a-SiO₂/(Ti,Sn)Ox/a-HfO₂ (Ti:Sn = 75:25 in the interlayer) by ML-r2SCAN (remark: a learned potential made the glass; this method failed a lab check; the HfO2 is largely crystalline) => threshold shift -0.130 V
amorphous SiO2/HfO2 with an oxide layer of 75% Ca and 25% Sm by ML-r2SCAN (remark: a learned potential made the glass; this method failed a lab check; the HfO2 is largely crystalline) => threshold shift -0.793 V
a-SiO₂/(Al,Rb)Ox/a-HfO₂ (Al:Rb = 75:25 in the interlayer) by ML-r2SCAN (remark: a learned potential made the glass; this method failed a lab check; the HfO2 is largely crystalline) => threshold shift -0.569 V
a-SiO₂/(Cs,Sm)Ox/a-HfO₂ (Cs:Sm = 50:50 in the interlayer) by ML-r2SCAN (remark: a learned potential made the glass; this method failed a lab check; the HfO2 is largely crystalline) => threshold shift -1.220 V
amorphous SiO2/HfO2 with an oxide layer of 50% Be and 50% Sr by ML-r2SCAN (remark: a learned potential made the glass; this method failed a lab check; the HfO2 is largely crystalline) => threshold shift -0.661 V
a-SiO₂/(Ag,Dy)Ox/a-HfO₂ (Ag:Dy = 50:50 in the interlayer) by ML-r2SCAN (remark: a learned potential made the glass; this method failed a lab check; the HfO2 is largely crystalline) => threshold shift -0.835 V
amorphous SiO2/HfO2 with an oxide layer of 50% Ba and 50% Sr by ML-r2SCAN (remark: a learned potential made the glass; this method failed a lab check; the HfO2 is largely crystalline) => threshold shift -1.289 V
amorphous SiO2/HfO2 with an oxide layer of 50% Sm and 50% Sr by ML-r2SCAN (remark: a learned potential made the glass; this method failed a lab check; the HfO2 is largely crystalline) => threshold shift -0.892 V
a-SiO₂/(Na,Lu)Ox/a-HfO₂ (Na:Lu = 75:25 in the interlayer) by ML-r2SCAN (remark: a learned potential made the glass; this method failed a lab check; the HfO2 is largely crystalline) => threshold shift -1.337 V
a-SiO₂/(Mo,Th)Ox/a-HfO₂ (Mo:Th = 75:25 in the interlayer) by ML-r2SCAN (remark: a learned potential made the glass; this method failed a lab check; the HfO2 is largely crystalline) => threshold shift -0.264 V
a-SiO₂/(Tc,Ce)Ox/a-HfO₂ (Tc:Ce = 75:25 in the interlayer) by ML-r2SCAN (remark: a learned potential made the glass; this method failed a lab check; the HfO2 is largely crystalline) => threshold shift -0.306 V
a-SiO₂/(Nb,Ga)Ox/a-HfO₂ (Nb:Ga = 50:50 in the interlayer) by ML-r2SCAN (remark: a learned potential made the glass; this method failed a lab check; the HfO2 is largely crystalline) => threshold shift -0.001 V
a-SiO₂/(Ta,Lu)Ox/a-HfO₂ (Ta:Lu = 75:25 in the interlayer) by ML-r2SCAN (remark: a learned potential made the glass; this method failed a lab check; the HfO2 is largely crystalline) => threshold shift -0.084 V
a-SiO₂/(Li,Y)Ox/a-HfO₂ (Li:Y = 75:25 in the interlayer) by ML-r2SCAN (remark: a learned potential made the glass; this method failed a lab check; the HfO2 is largely crystalline) => threshold shift -0.757 V
a-SiO₂/(Rb,Ge)Ox/a-HfO₂ (Rb:Ge = 75:25 in the interlayer) by ML-r2SCAN (remark: a learned potential made the glass; this method failed a lab check; the HfO2 is largely crystalline) => threshold shift -1.631 V
a-SiO₂/(Na,Ge)Ox/a-HfO₂ (Na:Ge = 75:25 in the interlayer) by ML-r2SCAN (remark: a learned potential made the glass; this method failed a lab check; the HfO2 is largely crystalline) => threshold shift -1.225 V